Machine-learning estimates, not calculations

We ran estimated r²SCAN+rVV10 on a cubic TiTc(100)/cubic Co2MnGe(100) stack and found that its separation work is 5.58 J m⁻².